Estimates, from a fitted model

Columns: ML-estimated bulk modulus [GPa]; ML-estimated Debye temperature [K]; ML-estimated enthalpy of formation [eV/atom]
TlEuFe4As4 is 54 242 -0.39
RuMo2 is 281 388 0.05
PdTe0.39Bi0.61 is 90 160 -0.38
Be13Sc is 115 1104 -0.19
As3.6S3F0.4 (Pnma, No. 62) is 13.5 187 -0.25
NaCl-type cobalt monohydride is 199 600 0.01
Sc2Ti2O7 is 195 656 -3.56
TiScNbHf is 90 241 -0.05
BaZrSi2O7 is 107 474 -3.42
FeCa2SeO6 is 138 506 -2.21
FeTe3 is 56 246 -0.15
Bi6I7 is 16.3 101 -0.34
AlFe4O8 (F-43m) is 204 612 -2.03
PdLi2O3 is 106 478 -1.44
SrZn2O2 (I4/mmm, No. 139) is 93 380 -1.95
B0.25Mo0.75 is 298 547 -0.26
Ti0.95Hf0.05C is 242 880 -0.97
BaNiAsF is 64 258 -1.96
Mo3Mg2C is 161 373 -0.07
NdMnAsO0.99F0.01 is 74 286 -2.05
Ga3VTa12C10 is 252 441 -0.63
Sn5Rh is 77 234 -0.26
In8Te9 is 30.2 168 -0.37
K4HgP1.98Sb0.02 is 18.6 180 -0.48
Fe2Bi3I3F28 is 22.8 192 -1.98
Co4NdSb12 is 91 297 -0.27
NdMnAsO0.93F0.07 (P4/nmm, No. 129) is 75 287 -2.06
IrRu3 is 324 499 -0.04
Pt5As4 is 164 213 -0.37
Dy1.98Bi0.02Ir2O7 is 206 377 -2.32
Ag3B5S9 is 32.2 241 -0.39
titanium diphosphide (R-3m, No. 166) is 145 633 -0.88